Machine-learning estimates, not calculations

Task: estimate the estimated r²SCAN+rVV10 result for Im-3m Ra(100) on Pmc21 AlGaN2(100) [wurtzite (11-20)] (remark: this method failed a lab check: work of separation).
Answer: ideal work of separation 1.27 J m-2

Task: estimate the estimated r²SCAN+rVV10 result for the Pd₄S(110)/MnPt(001) interface.
Answer: ideal work of separation 3.79 J m-2

Task: estimate the estimated r²SCAN+rVV10 result for the Gd₂BiO₂(101)/TiS₂(0001) interface (remark: this method failed a lab check: work of separation).
Answer: ideal work of separation 1.16 J m-2

Q: What does estimated r²SCAN+rVV10 give for P21/m ZrTe3(001) on Fd-3m ZrW2(100)?
A: The ideal work of separation is 2.44 J m-2.

Task: estimate the estimated r²SCAN+rVV10 result for Ru(0001)/Nb₂C(011̄1) (anti-CdI2 type) (remark: this method has passed no lab check, and failed one on pairs that react).
Answer: ideal work of separation 4.81 J m-2

Q: What does estimated r²SCAN+rVV10 give for the Y₃Ge₅(010)/ScSi(010) interface?
A: The ideal work of separation is 1.61 J m-2.

Q: What does estimated r²SCAN+rVV10 give for the MoO₃(100)/Li₂Te(110) interface?
A: The ideal work of separation is 0.51 J m-2.

Task: estimate the estimated r²SCAN+rVV10 result for Na(110)/CoSi(110) (FeSi type) (remark: this method has passed no lab check, and failed one on pairs that react).
Answer: ideal work of separation 1.5 J m-2

Task: estimate the estimated r²SCAN+rVV10 result for Pm-3m TaIr3(100) on Im-3m Cs(100).
Answer: ideal work of separation 1.55 J m-2

Task: estimate the estimated r²SCAN+rVV10 result for the In(001)/Cu₃PSe₄(110) interface (remark: this method failed a lab check: work of separation).
Answer: ideal work of separation 0.5 J m-2

Q: What does estimated r²SCAN+rVV10 give for the NbRh₃(111)/Ti₂InN(0001) interface?
A: The ideal work of separation is 5.38 J m-2.

Task: estimate the estimated r²SCAN+rVV10 result for the NiAs(101̄0)/TaSb₂(201̄) interface.
Answer: ideal work of separation 1.34 J m-2

Q: What does estimated r²SCAN+rVV10 give for Pmmn TaNi3(010) on F-43m InP(110) (remark: this method failed a lab check: work of separation)?
A: The ideal work of separation is 3.21 J m-2.

Task: estimate the estimated r²SCAN+rVV10 result for the NdZn(111)/Cu₃Al(100) interface.
Answer: ideal work of separation 2.5 J m-2

Task: estimate the estimated r²SCAN+rVV10 result for Fddd TiGe2(010) on Fm-3m Ni(111).
Answer: ideal work of separation 3.24 J m-2

Q: What does estimated r²SCAN+rVV10 give for C2/c ZrMo2O8(001) on P3121 Se(10-10)?
A: The ideal work of separation is 0.24 J m-2.

Q: What does estimated r²SCAN+rVV10 give for the TaSi₂(101̄1)/Ag₂BaGeS₄(100) interface (remark: this method failed a lab check: work of separation)?
A: The ideal work of separation is 1.32 J m-2.

Q: What does estimated r²SCAN+rVV10 give for Au(001)/Si-terminated W₅Si₃(110) (W5Si3 type) (remark: this method has passed no lab check, and failed one on pairs that react)?
A: The ideal work of separation is 2.35 J m-2.

Task: estimate the estimated r²SCAN+rVV10 result for the fcc Co(110)/trigonal SiO₂(011̄1) interface (remark: this method failed a lab check: work of separation).
Answer: ideal work of separation 1.77 J m-2

Q: What does estimated r²SCAN+rVV10 give for Fm-3m Cu(100) on P63/mmc Co(10-10)?
A: The ideal work of separation is 3.69 J m-2.

Q: What does estimated r²SCAN+rVV10 give for the NbGa₃(001)/KCl(100) interface (remark: this method failed a lab check: work of separation)?
A: The ideal work of separation is 0.37 J m-2.

Q: What does estimated r²SCAN+rVV10 give for I4/mmm ZrH2(101) on I4/mcm Ta2B(001)?
A: The ideal work of separation is 3.25 J m-2.

Task: estimate the estimated r²SCAN+rVV10 result for the TiB₂(101̄1)/ZnO(101̄0) interface (remark: this method failed a lab check: work of separation).
Answer: ideal work of separation 2.06 J m-2

Task: estimate the estimated r²SCAN+rVV10 result for the MgCl₂(0001)/CuInS₂(101) interface.
Answer: ideal work of separation 0.16 J m-2

Task: estimate the estimated r²SCAN+rVV10 result for Pm-3m CoAl(110) on P42/mnm IrO2(101).
Answer: ideal work of separation 3.44 J m-2

Task: estimate the estimated r²SCAN+rVV10 result for Pm-3m ScPt3(111) on Cmcm YGe3(010).
Answer: ideal work of separation 3.34 J m-2

Q: What does estimated r²SCAN+rVV10 give for the TiB₂(0001)/MgB₉N(0001) interface (remark: this method failed a lab check: work of separation)?
A: The ideal work of separation is 4.37 J m-2.

Task: estimate the estimated r²SCAN+rVV10 result for the CdCN₂(011̄2)/Sb₂TeSe₂(0001) interface.
Answer: ideal work of separation 0.37 J m-2

Task: estimate the estimated r²SCAN+rVV10 result for Ce(111)/WO₂(111) (tugarinovite type) (remark: this method has passed no lab check, and failed one on pairs that react).
Answer: ideal work of separation 2.58 J m-2

Q: What does estimated r²SCAN+rVV10 give for the LiTl(100)/BaWO₄(112) interface (remark: this method failed a lab check: work of separation)?
A: The ideal work of separation is 0.92 J m-2.

Task: estimate the estimated r²SCAN+rVV10 result for the MgPd(110)/NbSi₂(101̄0) interface.
Answer: ideal work of separation 2.44 J m-2

Q: What does estimated r²SCAN+rVV10 give for the HgIn(011̄2)/NaBiO₃(0001) interface (remark: this method failed a lab check: work of separation)?
A: The ideal work of separation is 1.26 J m-2.